Estimated by a model fitted to DFT

compound, method, work of separation per unit area [J/m²]
Fm-3m K2SnCl6(100) on Immm LiC(011), estimated r2SCAN+rVV10, 0.2